crystal, symmetry, functional, estimated band gap Eg [eV]
ZrS2I2, "P-1, #2", ML-DFT-HSE06, 2.20
Y4Ga8Pd6PtAu2, "P21, #4", ML-DFT-HSE06, 0.00
YTaO4 (yttrium tantalate), "P1, #1", ML-DD-r2SCANH, 6.17
Sr2ZnAs2 (strontium zinc arsenide), "Cmc21, #36", ML-DFT-HSE06, 1.16
ThMg5Sn2B6C8, "P-3m1, #164", ML-DFT-HSE06, 0.00
BaY2ZrO6, P-1, ML-DFT-HSE06, 5.37
Ag6GeRhS8, P63mc, ML-DFT-HSE06, 0.00
V2Pd3O8 (vanadium palladium oxide), "C2/m, #12", ML-DFT-HSE06, 1.97
Ca2CoNiGe4O12, "C2/c, #15", ML-GW (G0W0@r2SCAN), 3.03
Mg3Zn12In4Se17S4, "P2, #3", ML-DFT-HSE06, 2.26
Si2O3 (silicon sesquioxide), "C2/c, #15", ML-DFT-HSE06, 5.00
In3AlP4 (indium aluminum phosphide), "Cmcm, #63", ML-DFT-HSE06, 1.98
Y6As2PSe3, "C2/m, #12", ML-DFT-HSE06, 0.00
Lu3P5S14N10O28, "Cc, #9", ML-DFT-HSE06, 4.13
double perovskite NaLa2OsO6, -, ML-DFT-HSE06, 2.63
Mn2I3Br, "R-3m, #166", ML-DFT-HSE06, 3.38